Estimates, from a fitted model

# ML-estimated thermal conductivity [W/(m K)]; ML-estimated highest phonon frequency [wavenumbers]; ML-estimated Debye temperature [kelvin]; ML-estimated Young modulus [GPa]
Zn3S2Te: 5.3 310 288 80
BeGeP2: 56 600 554 159
V0.8924Cu0.0776Sb2: 2.27 270 265 112
Pr3Nb0.08Ta0.92O7: 1.05 810 406 179
GdSbS: 10.1 260 256 96
Cs6Sn2S7: 0.71 350 139 17.9
Na2Al2SnS5: 1.06 480 262 41.1
Hf0.2Nb0.981Si1.8: 17.0 420 587 327
CoFeOSe2 (P4/nmm): 4.21 460 279 82
Sc0.8Al0.2H6BrO4: 1.56 3400 330 32.8
TaIn2PO8: 4.17 1100 407 147
CoZn2H6O6: 2.52 3500 424 70
Ca1.008Mg0.984Fe0.005Mn0.0028Co0.0002C2O6: 5.7 1500 582 119
Rb4ZnBr6: 0.59 180 133 17.2
Ag4BiI7: 0.195 150 109 19.7
Na4SiTe4: 0.74 370 159 20.2
NiMgTiO4: 4.32 730 624 203
Sr4.85Nd0.15P3O12F (P63/m): 1.65 1100 450 102
Rb3Ga2As3: 1.55 260 174 28.6
GaAs0.99N0.01: 22.2 320 343 112
Cu3NbS3.88Te0.12: 3.56 430 287 62
KGaTe2: 1.27 230 164 29.5
CoPt2: 58 220 298 241
LaNiSeO: 2.57 440 265 99